Approximate values from a learned model (not calculations):

Calculations on BaPbSb2O6 (P1) with ML-r2SCAN meta-GGA yield a static dielectric constant of 16. With ML-r2SCAN and r2SCAN+rVV10, we obtain for SrLaCuSe3 (Cmcm) a static dielectric constant of 14. Calculations on BaHTe (R3m) with ML-r2SCAN and r2SCAN+rVV10 yield a static dielectric constant of 10. With ML-r2SCAN meta-GGA, we obtain for TcAsSe (P213) a static dielectric constant of 25. Calculations on AlKNa2F6 (P21/c) with ML-r2SCAN meta-GGA yield a static dielectric constant of 6.4. Calculations on AuNa5O3 (P21) with ML-r2SCAN meta-GGA yield a static dielectric constant of 8. With ML-HSE06 hybrid DFT, we obtain for TiNa2S3 (R-3) a static dielectric constant of 25. Calculations on Li3CrN11 (Cmm2) with ML-r2SCAN meta-GGA yield a static dielectric constant of 9. Calculations on chrysoberyl (BeAl2O4) with ML-r2SCAN meta-GGA yield a static dielectric constant of 9. With ML-r2SCAN meta-GGA, we obtain for SnGa4Al6O16 (P1) a static dielectric constant of 12. With ML-r2SCAN meta-GGA, we obtain for strontium monofluorophosphate (P21/c) a static dielectric constant of 7. Calculations on NaCSO3Cl3·H2O (P21/c) with ML-r2SCAN meta-GGA yield a static dielectric constant of 4.3.